Surrogate-model predictions

ML-estimated HSE06 hybrid DFT run on zinc-blende GaAs, interstitial Ta (Ta_i) diffusion, q = 0 finished: migration barrier = 1.58 eV